* In₂Ba₄S₂Se₅ (P4/mbm, No. 127): ML-HSE06 Δn 0.068
* C₁₀H₈Br₂BeTe₂Al₂ (C2/c, No. 15): ML-HSE06 estimated smallest direct band-gap energy Eg,dir 3.29 eV
* palladium silver phosphide Pd₅AgP (P4/mmm, No. 123): ML-r²SCAN minimum unscreened plasma energy over polarizations 4.80 eV
* potassium nickel fluoride K₆Ni₅F₁₆ (Cmce, No. 64): ML-r²SCAN+U shifted to the HSE06 gap index of refraction at 589 nm 1.49
* Y₄SbTe₂ (Cmcm, No. 63): ML-r²SCAN+rVV10 interband ε2 at 0.5 eV 51
* manganese vanadium oxide MnV₃O₈ (Cm, No. 8): ML-r²SCAN+U ZPE 71.4 meV atom⁻¹
* barium calcium magnesium germanide BaCaMg₂Ge₂ (P4mm, No. 99): ML-r²SCAN width of the hyperbolic region 0.000 eV
* InSb₂S₄ (Fd-3m, No. 227): ML-r²SCAN interband ε2 at 1.25 eV 2.63
* In-Cu-Al compound InCu₄Al (Cmmm, No. 65): ML-r²SCAN interband ε2 at 1 eV 10.4
* Ti-Mo-Al compound Ti₄MoAl₃ (I4/mmm, No. 139): ML-r²SCAN universal elastic anisotropy index 1.84
* SrCdAsF (P4/nmm): ML-r²SCAN second-order elastic constant C13 37 GPa
* strontium zinc gallium germanide Sr₂Zn₄Ga₃Ge (P-4m2, No. 115): ML-r²SCAN total density of states (TDOS) at EF 0.352 per eV per atom
* Ti-Pt-Co compound Ti₅PtCo₄ (P4/mmm, No. 123): ML-r²SCAN crystal density 8.06 g/cm³
* Sc-Pd-Mg compound ScPd₅Mg₂ (I4/mmm, No. 139): ML-r²SCAN crystal density 8.28 g/cm³
* copper magnesium chromium telluride CuMgCrTe₃ (P3m1, No. 156): ML-r²SCAN+rVV10 maximum sphere-projected spin moment 3.26 Bohr magnetons
* Co2Mn3O8 (Pmn21): ML-HSE06, on the structure from r²SCAN, of the electrons alone, at long wavelengths refractive index (RI) 2.52
* platinum oxide Pt₂O₃ (Cmmm, No. 65): ML-r²SCAN crystal density 12.4 g/cm³
* Ba-Sc-Bi compound BaScBi₂ (C2/m, No. 12): ML-r²SCAN+rVV10 wavelength of the reflectance dip 483 nm
* thallium manganese sulfide TlMn₆S₄ (I4/mmm, No. 139): ML-r²SCAN ωp,max 2.12 eV
* V-Ga-Ni-Sn compound V₆GaNi₉Sn₂ (P-1, No. 2): ML-r²SCAN abs. cross section per particle volume (small sphere in water, 700–1350 nm) 4.12 μm²/μm³
* Y₅Se₅Br₃Cl₂ (Cm, No. 8): ML-r²SCAN+rVV10 shifted to the HSE06 gap Abbe coefficient 12.9
* lanthanum samarium chromium oxide La₃SmCr₄O₁₂ (Pm, No. 6): ML-r²SCAN+U (remark: 4f levels left out) estimated smallest direct band-gap energy Eg,dir 2.99 eV
* ZrGaPdN (Cmcm): ML-r²SCAN energy of the lowest-lying plasmon 14.6 eV
* IBr (I4₁/amd, No. 141): ML-r²SCAN+rVV10 and r²SCAN αe 3.05
* manganese chloride MnCl₂ (I-42d, No. 122): ML-r²SCAN+rVV10 electron effective mass for density of states calculations 3.6 mₑ
* C₁₀H₈Cl₂HgBr₂S₂ (C2/c, No. 15): ML-r²SCAN+rVV10 second-order elastic constant C33 19 GPa
* Ca2W4Cr3Si (R3): ML-r²SCAN interband ε2 at 1.5 eV 28.7
* sodium actinium bismuth sulfide Na₄Ac₃BiS₈ (R-3m, No. 166): ML-HSE06 estimated band gap with SOC 2.82 eV
* cerium vanadium oxide CeV₂O₅ (Pbam, No. 55): ML-r²SCAN L* value 46.1
* Ca-La-Au compound CaLaAu (P-62m, No. 189): ML-r²SCAN reflectance at 550 nm 63.5 %
* SrLa15Pb8O24F16 (P1): ML-r²SCAN+U estimated band gap with SOC 0.61 eV
* Ag₂As₂S (C2/m, No. 12): ML-r²SCAN+rVV10 maximum phonon frequency 342 cm⁻¹